{"formula": "GeNb2N4", "sg": "P41212", "xc": "ML-r²SCAN", "√⟨v_F²⟩ [×10⁵ m/s]": 2.63}